Neural-network predictions for materials that may not exist.

With ML-HSE06 with spin–orbit coupling, we obtain for the Si/In0.1875Al0.3125Ga0.5As interface, pseudomorphic on In0.1875Al0.8125P(001) a predicted band gap of the second layer of 1.45 eV. Calculations on the In0.5625Al0.4375As0.4375P0.5625/Hg0.6875Mg0.3125S0.9375Se0.0625 interface, pseudomorphic on InP(001) with ML-HSE06 with spin–orbit coupling yield a predicted band gap of the second layer of 1.23 eV. Calculations on the AlxGa1−xP (x = 0.125)/AlAs interface, pseudomorphic on GaP(001) with ML-HSE06 with spin–orbit coupling yield a predicted band gap of the second layer of 1.56 eV. With ML-HSE06 with spin–orbit coupling, we obtain for the In0.125Al0.375Ga0.5N/AlxGa1−xN (x = 0.5) interface, pseudomorphic on GaN(10−10) a predicted band gap of the second layer of 3.91 eV. Calculations on the GaAs/Si interface, pseudomorphic on GaAs(001) with ML-HSE06 with spin–orbit coupling yield a predicted band gap of the second layer of 0.73 eV. With ML-HSE06 with spin–orbit coupling, we obtain for the In0.0625Al0.625Ga0.3125As0.8125P0.1875/AlAs1−xPx (x = 0.4375) interface, pseudomorphic on In0.25Ga0.75As(001) a predicted band gap of the second layer of 1.74 eV. Calculations on the Si1−xGex (x = 0.53125)/Si1−xGex (x = 0.25) interface, pseudomorphic on In0.75Ga0.25P(110) with ML-HSE06 with spin–orbit coupling yield a predicted band gap of the second layer of 0.66 eV. With ML-HSE06 with spin–orbit coupling, we obtain for the In0.5625Ga0.4375As0.0625P0.9375/Al0.6875Ga0.3125As0.25Sb0.75 interface, pseudomorphic on GaAs(001) a predicted band gap of the second layer of 0.85 eV. With ML-HSE06 with spin–orbit coupling, we obtain for In0.375Ga0.625As/Al0.9375Ga0.0625As on GaAs(001) a predicted band gap of the second layer of 1.97 eV. With ML-HSE06 with spin–orbit coupling, we obtain for the InSb/In0.0625Al0.9375As0.5Sb0.5 interface, pseudomorphic on InP(001) a predicted band gap of the second layer of 1.57 eV. With ML-HSE06 with spin–orbit coupling, we obtain for the HgxMg1−xS (x = 0.125)/Hg0.625Cd0.375S0.75Se0.25 interface, pseudomorphic on In0.4375Al0.5625As(110) a predicted band gap of the second layer of 0.72 eV. With ML-HSE06 with spin–orbit coupling, we obtain for Si0.4375Ge0.53125Sn0.03125/Ge on Ge(001) a predicted band gap of the second layer of 0.72 eV. Calculations on Hg0.0625Zn0.9375Se/AlAs on GaAs(110) with ML-HSE06 with spin–orbit coupling yield a predicted band gap of the second layer of 1.96 eV. Calculations on GaP0.9375Sb0.0625/GaAs0.625P0.375 on AlP(001) with ML-HSE06 with spin–orbit coupling yield a predicted band gap of the second layer of 1.80 eV. With ML-HSE06 with spin–orbit coupling, we obtain for the In0.3125Al0.6875As0.5625P0.4375/HgxMg1−xS (x = 0.0625) interface, pseudomorphic on GaAs(110) a predicted band gap of the second layer of 3.85 eV. Calculations on the In0.125Al0.125Ga0.75As0.625P0.375/Zn0.8125Mg0.1875S0.375Te0.625 interface, pseudomorphic on In0.05Ga0.95As(001) with ML-HSE06 with spin–orbit coupling yield a predicted band gap of the second layer of 1.87 eV. With ML-HSE06 with spin–orbit coupling, we obtain for the AlSb/In0.25Al0.0625Ga0.6875As interface, pseudomorphic on InP(001) a predicted band gap of the second layer of 0.68 eV. With ML-HSE06 with spin–orbit coupling, we obtain for the ZnSe/GaP interface, pseudomorphic on GaSb(110) a predicted band gap of the second layer of 0.341 eV. With ML-HSE06 with spin–orbit coupling, we obtain for the In0.3125Al0.375Ga0.3125Sb/ZnTe interface, pseudomorphic on AlSb(110) a predicted band gap of the second layer of 1.84 eV. With ML-HSE06 with spin–orbit coupling, we obtain for Al0.75Ga0.25P/In0.3125Ga0.6875P on AlAs0.1875P0.8125(001) a predicted band gap of the second layer of 2.09 eV. Calculations on the GaAs1−xPx (x = 0.5625)/GaAs1−xPx (x = 0.3125) interface, pseudomorphic on GaAs(001) with ML-HSE06 with spin–orbit coupling yield a predicted band gap of the second layer of 1.55 eV. With ML-HSE06 with spin–orbit coupling, we obtain for the AlAs/InP interface, pseudomorphic on In0.125Al0.875As(001) a predicted band gap of the second layer of 1.42 eV. With ML-HSE06 with spin–orbit coupling, we obtain for the Hg0.3125Zn0.625Cd0.0625S0.625Se0.375/ZnS1−xTex (x = 0.25) interface, pseudomorphic on Hg0.3125Zn0.6875S0.9375Se0.0625(110) a predicted band gap of the second layer of 2.28 eV. With ML-HSE06 with spin–orbit coupling, we obtain for the InxGa1−xSb (x = 0.375)/GaSb interface, pseudomorphic on Ge(110) a predicted band gap of the second layer of 0.439 eV. Calculations on Cd0.625Mg0.375Se/In0.375Al0.625As0.5625Sb0.4375 on In0.9375Ga0.0625P(110) with ML-HSE06 with spin–orbit coupling yield a predicted band gap of the second layer of 1.19 eV. With ML-HSE06 with spin–orbit coupling, we obtain for the ZnS1−xTex (x = 0.5625)/Zn0.5Cd0.5S0.9375Se0.0625 interface, pseudomorphic on ZnSe(001) a predicted band gap of the second layer of 2.51 eV. Calculations on the HgxCd1−xS (x = 0.625)/InP interface, pseudomorphic on GaSb(001) with ML-HSE06 with spin–orbit coupling yield a predicted band gap of the second layer of 0.94 eV. With ML-HSE06 with spin–orbit coupling, we obtain for the Zn0.25Mg0.75S0.4375Te0.5625/GaSb interface, pseudomorphic on GaSb(001) a predicted band gap of the second layer of 0.614 eV. Calculations on the In0.6875Al0.0625Ga0.25As/In0.625Al0.125Ga0.25As0.25P0.75 interface, pseudomorphic on GaAs(001) with ML-HSE06 with spin–orbit coupling yield a predicted band gap of the second layer of 1.59 eV. With ML-HSE06 with spin–orbit coupling, we obtain for Hg0.375Zn0.625S/In0.5Al0.5As0.3125P0.6875 on Al0.625Ga0.375As(001) a predicted band gap of the second layer of 2.07 eV. With ML-HSE06 with spin–orbit coupling, we obtain for the In0.25Al0.75As0.8125P0.1875/In0.875Al0.125As0.1875P0.8125 interface, pseudomorphic on InP(001) a predicted band gap of the second layer of 1.41 eV. Calculations on the ZnxCd1−xSe (x = 0.5625)/InP interface, pseudomorphic on Zn0.625Cd0.375Se(001) with ML-HSE06 with spin–orbit coupling yield a predicted band gap of the second layer of 1.40 eV.